Approximate values: calculated results with some random noise added.

In the approximate DFT-HSE06 description of Cl on O's site next to a vacancy of Al in α-Al2O3 (R-3c) (remark: Cl_O–v_Al can rearrange into a lower defect; v_Al can rearrange into a lower defect), the binding energy of the complex for (Cl$_\text{O}$-V$_\text{Al}$)$^{0}$ from Cl$_\text{O}^{+}$ + V$_\text{Al}^{-}$ (positive if bound) is about 3.09 eV.
The value we adopt for the approximate DFT-HSE06 binding energy of the complex for E$_F$ at the CBM (positive if bound) of Al on Si's site next to N on O's site in Si2N2O (Cmc21) is -1.8 eV.
We report the approximate DFT-HSE06 binding energy of the complex for E$_F$ at the VBM (positive if bound) for the O-C pair (O$_\text{i}$–C$_\text{i}$) in 4H-CSi (P6$_3$mc) as about 2.43 eV.
For the O-vacancy pair (O$_\text{i}$–V$_\text{Si}$) in β-N$_4$Si$_3$ (P6$_3$/m) (remark: v_Si–O_i can rearrange into a lower defect; v_Si can rearrange into a lower defect), the binding energy of the complex for (V$_\text{Si}$-O$_\text{i}$)$^{3-}$ from V$_\text{Si}^{2-}$ + O$_\text{i}^{-}$ (positive if bound) expected from approximate DFT-HSE06 is 1.3 eV.
For the Zr-N pair (Zr$_\text{Si}$–N$_\text{O}$) in low quartz (O$_2$Si), the binding energy of the complex for (N$_\text{O}$-Zr$_\text{Si}$)$^{+}$ from N$_\text{O}^{+}$ + Zr$_\text{Si}^{0}$ (positive if bound) at the approximate PBE0 level of theory is 0.6 eV.
[approximate DFT-HSE06] The binding energy of the complex for (Mo$_\text{W}$-H$_\text{i}$)$^{+}$ from Mo$_\text{W}^{0}$ + H$_\text{i}^{+}$ (positive if bound) for the H-Mo pair (H$_\text{i}$–Mo$_\text{W}$) in 2H-S$_2$W (P6$_3$/mmc) is -0.02 eV.
The binding energy of the complex for (N$_\text{C}$-C$_\text{i}$)$^{-}$ from N$_\text{C}^{0}$ + C$_\text{i}^{-}$ (positive if bound) that approximate DFT-r2SCAN assigns to the C-N pair (C$_\text{i}$–N$_\text{C}$) in C (Fd-3m) is 5.42 eV.
Approximate DFT-r2SCAN predicts the binding energy of the complex for (B$_\text{Mg}$-Ti$_\text{Mg}$)$^{-}$ from B$_\text{Mg}^{-}$ + Ti$_\text{Mg}^{0}$ (positive if bound) for B on Mg's site next to Ti on Mg's site in MgO (Fm-3m) (remark: B_Mg–Ti_Mg can rearrange into a lower defect) to be about 1.0 eV.
In this work, the binding energy of the complex for (C$_\text{O}$-Sr$_\text{Hf}$)$^{-}$ from C$_\text{O}^{+}$ + Sr$_\text{Hf}^{2-}$ (positive if bound) for the Sr-C pair (Sr$_\text{Hf}$–C$_\text{O}$) in monoclinic HfO$_2$ (P2$_1$/c) at the approximate DFT-HSE06 level is 1.32 eV.
This section concerns Al on Hf's site next to Al on Zr's site in HfZrO4 (Pc, an ordered alloy) (remark: the host may rearrange around Al_Hf–Al_Zr(0)), whose binding energy of the complex for (Al$_\text{Hf}$-Al$_\text{Zr}$)$^{0}$ from Al$_\text{Hf}^{0}$ + Al$_\text{Zr}^{0}$ (positive if bound) in approximate DFT-HSE06 is 0.8 eV.
The approximate DFT-HSE06 binding energy of the complex for (In$_\text{Ga}$-S$_\text{N}$)$^{+}$ from In$_\text{Ga}^{0}$ + S$_\text{N}^{+}$ (positive if bound) for the S-In pair (S$_\text{N}$–In$_\text{Ga}$) in wurtzite GaN (P6$_3$mc) is -0.31 eV.
In this work, the binding energy of the complex for (Ta$_\text{Sn}$-V$_\text{O}$)$^{+}$ from Ta$_\text{Sn}^{+}$ + V$_\text{O}^{0}$ (positive if bound) for Ta on Sn's site next to a vacancy of O in rutile SnO2 (P42/mnm) at the approximate PBE0 level is -0.7 eV.
Property: binding energy of the complex for (Ca$_\text{Ga}$-Zn$_\text{Ga}$)$^{2-}$ from Ca$_\text{Ga}^{-}$ + Zn$_\text{Ga}^{-}$ (positive if bound); system: the Zn-Ca pair (Zn$_\text{Ga}$–Ca$_\text{Ga}$) in wurtzite GaN (P6$_3$mc); approximate DFT-r2SCAN value: about -0.46 eV.
We report the approximate DFT-HSE06 binding energy of the complex for E$_F$ at the CBM (positive if bound) for the Si-Mg pair (Si$_\text{Hf}$–Mg$_\text{Hf}$) in ordered Hf$_{0.5}$Zr$_{0.5}$O$_2$ (Pc, ordered arrangement of the alloy atoms) (remark: some electrons of Mg_Hf–Si_Hf(-4) may be the host's own; Mg_Hf–Si_Hf(-4) may not be converged; some electrons of Si_Hf(-2) may be the host's own) as about 0.0 eV.
The approximate DFT-r2SCAN number for the binding energy of the complex for (C$_\text{N}$-H$_\text{i}$)$^{2-}$ from C$_\text{N}^{-}$ + H$_\text{i}^{-}$ (positive if bound) of the H-C pair (H$_\text{i}$–C$_\text{N}$) in wurtzite AlN (P6$_3$mc) is -0.73 eV.
Within the approximate DFT-HSE06 approximation, the binding energy of the complex for E$_F$ at midgap (positive if bound) for the Mg-La pair (Mg$_\text{Hf}$–La$_\text{Hf}$) in ordered Hf$_{0.5}$Zr$_{0.5}$O$_2$ (Pc, ordered arrangement of the alloy atoms) takes the value about -0.2 eV.
Property: binding energy of the complex for (As$_\text{Ge}$-As$_\text{Ge}$)$^{0}$ from As$_\text{Ge}^{-}$ + As$_\text{Ge}^{+}$ (positive if bound); system: the As-As pair (As$_\text{Ge}$–As$_\text{Ge}$) in argutite (GeO$_2$); approximate DFT-r2SCAN value: about 0.66 eV.
